Every entry in this file is a machine-learned estimate of what the listed functional would return, not a calculated or measured result. Some random noise has been added.

With exchange and correlation described by ML-estimated HSE06, the pair binding strength (energy by which the neutral pair lies below its separate neutral constituents) for an extra Zn atom between lattice sites paired with Co substituting for Ca at nearest-neighbour distance in fluorite CaF2 is 2.7 eV.
The ML-estimated HSE06 data give the pair binding energy for the nearest-neighbour pair of an interstitial Hf atom and a single N interstitial in wurtzite ZnO (remark: all defects neutral) as 4.7 eV.
With the ML-estimated HSE06 functional, the pair binding strength (energy by which the neutral pair lies below its separate neutral constituents) for Co at an interstitial site immediately neighbouring one Na atom in place of a host Mg atom in MgO (Fm-3m) works out to 5.08 eV.
In ML-estimated HSE06, the defect-pair binding energy (all species neutral, positive for attraction) associated with Ti on the In sublattice paired with a vacancy on the Ga sublattice at nearest-neighbour distance in crystalline InGaZnO4, with Ga and Zn ordered in rows is 2.7 eV.
For the pair binding energy (neutral charge states, negative if unbound) of one Al atom in an interstitial position next to one Ba atom in place of a host La atom in hexagonal La2O3, ML-estimated HSE06 yields about 4.68 eV.
According to ML-estimated HSE06, the pair binding energy (energy of the isolated neutral defects minus that of the neutral pair) for an added Fe atom on top of the layer and a single C atom replacing Se in adjacent positions in the monolayer MoSe2 lattice equals 1.8 eV.
When Fe on the Si sublattice paired with a single Na atom replacing Si at nearest-neighbour distance in Si3N4 is treated with ML-estimated HSE06, the defect-pair binding energy (all species neutral, positive for attraction) is 2.1 eV.
Question: For a single Bi atom replacing P with one C atom in an interstitial position as its nearest neighbour in zinc-blende InP, what is the pair binding energy (neutral charge states, negative if unbound) in ML-estimated HSE06? Answer: 0.5 eV.
Property: neutral-state binding energy; system: zinc-blende GaSb with Cr occupying one Ga site sitting right next to the Ga monovacancy; ML-estimated HSE06 value: 0.4 eV.
